At the ML-r2SCAN+rVV10 level, the (10-12) Ti3NiZn2 surface (P-3m1) shows a work function Φ of 4.21 eV.